# Surrogate-model predictions for possibly hypothetical materials (not simulated directly)

formula & symmetry & system & theory & remark & result \\
\hline
SrPd$_2$ & No. 62 & - & ML-r2SCAN meta-GGA & - & estimated bandgap energy 0.00 eV \\
Bi$_2$Se$_3$ monolayer/Ru (10-10) & - & - & ML-r2SCAN+rVV10 & - & unrelaxed work of separation W$_{sep}$ 4.36 J m⁻² \\
amorphous silicon titanium strontium oxynitride (Ti/(Si+Ti+Sr) = 0.1, Sr/(Si+Ti+Sr) = 0.06, N/(N+O) = 0.12) & - & - & an ML model of a learned potential & - & mass density 2.52 g cm⁻³ \\
crystalline Hf$_3$ScN$_4$ electrode on ZrO$_2$ & - & - & ML-r2SCAN meta-GGA & a learned potential made the glass & unrelaxed work of separation 2.92 J m⁻² \\
BaO-terminated BaSnO$_3$ (001) (cubic perovskite structure) covered by RuAl (110) & - & - & ML-r2SCAN+rVV10 & this method failed a lab check & separation work 0.80 J m⁻² \\
Mo$_3$V & No. 129 & (110) face & ML-r2SCAN meta-GGA & - & surface energy σ 2.99 J m⁻² \\
Sc$_4$AlSe$_3$ & No. 139 & - & ML-r2SCAN+rVV10 & - & shear modulus 51 GPa \\
β-Al$_{0.5}$In$_{0.5}$GaO$_3$/β-Al$_{1.5}$In$_{0.25}$Ga$_{0.25}$O$_3$ heterojunction, (001) orientation, at the in-plane lattice constant of β-Al$_{0.25}$In$_{0.25}$Ga$_{1.5}$O$_3$ & - & - & an ML model of a dielectric-dependent hybrid + spin-orbit coupling & this method failed a lab check & valence band lineup (β-Al$_{0.5}$In$_{0.5}$GaO$_3$ measured from β-Al$_{1.5}$In$_{0.25}$Ga$_{0.25}$O$_3$) 0.49 eV \\
MgZr4Rh5 & P4/mmm & (110) surface & ML-r2SCAN meta-GGA & - & surface energy σ 1.51 J m⁻² \\
Ba$_3$Ca$_3$GeWN$_7$ & No. 2 & - & ML-r2SCAN meta-GGA & - & shear modulus 31.4 GPa \\
Rb$_2$Sr$_2$GeNb$_2$O$_{10}$ & No. 139 & (103) face & ML-r2SCAN meta-GGA & - & surface energy σ 0.94 J m⁻² \\
MgAuAg & P-62m & Au and Ag on each other's sites, charge: 0 & ML-r2SCAN meta-GGA & - & energy required to interchange two atoms on nearby lattice sites 0.14 eV \\
Cs2Te3 & Cmc21 & N on Te's site & ML-r2SCAN+rVV10 with HSE06 band edges & further charges may be stable & trap level E$_t$ − E$_v$ (0/+) 0.31 eV \\
bilayer Pb3As2Te6 & - & - & ML-r2SCAN+rVV10 & this method failed a lab check & work of adhesion (W$_{ad}$) 0.349 J m⁻² \\
manganese bismuthide & No. 194 & (10-10) face & ML-r2SCAN meta-GGA & - & work function φ 4.39 eV \\
tetragonal TmOI (001)/orthorhombic ScAlN$_2$ (100) [wurtzite (11-20)] junction & - & - & ML-r2SCAN+rVV10 & this method failed a lab check & ideal work of separation (W$_{sep}$) 0.38 J m⁻² \\